Wherever a method is named below, the value is a machine-learned estimate of what it would give, not a calculation or measurement. Some random noise has been added.

The surrogate HSE06 functional places the defect-pair binding energy for a single P atom replacing Ge directly beside a single Al interstitial in SiGe (F-43m) (remark: all defects neutral) at about 0.9 eV.
What does surrogate HSE06 give for the pair binding energy (energy of the isolated neutral defects minus that of the neutral pair) of a single Ag interstitial and a substitutional F atom in adjacent positions in the Si (Fd-3m) lattice? 2.9 eV.
Question: For a pair of adjacent defects in SiGe, ordered as zinc blende (the real alloy is random) comprising a single Pd interstitial and the Al-on-Ge substitution (remark: all defects neutral), what is the binding energy in surrogate HSE06? Answer: about 1.7 eV.
Question: For a complex of a single As atom replacing Si and an interstitial Co atom at nearest-neighbour separation in SiGe (F-43m) (remark: all defects neutral), what is the binding energy in surrogate HSE06? Answer: 0.41 eV.
The pairwise binding energy obtained with surrogate HSE06 for a defect pair in SiGe (F-43m) with Mg occupying one Ge site next to an empty Ge lattice site (remark: all defects neutral) is about 2.3 eV.
Within the surrogate HSE06 approximation, the pair dissociation energy (energy needed to split the neutral pair into isolated neutral defects) for the nearest-neighbour configuration of Al on the Si sublattice and the Zr_Si substitutional defect in SiGe (F-43m) takes the value about 0.1 eV.
With exchange and correlation described by surrogate HSE06, the trapping energy (energy released when the neutral cluster binds one more neutral interstitial) for germanium containing one Al atom in an interstitial position attached to a monovacancy with three S substituted in its first shell is about 2.8 eV.
In the case of an extra Hf atom between lattice sites attached to a single Bi3V defect in Ge, the incremental binding energy (separate cluster and interstitial minus the combined complex, all neutral) from surrogate HSE06 is about 1.4 eV.
[surrogate HSE06] The pair binding energy for the Cu_i defect and one Te atom in place of a host Si atom side by side in silicon (remark: all defects neutral) is 0.04 eV.
Modelling SiGe, ordered as zinc blende (the real alloy is random) containing substitutional B on the Ge site and Mn occupying one Ge site as nearest neighbours with surrogate HSE06, one finds that the binding energy (energy released when two neutral defects form a neutral pair) is about 0.0 eV.
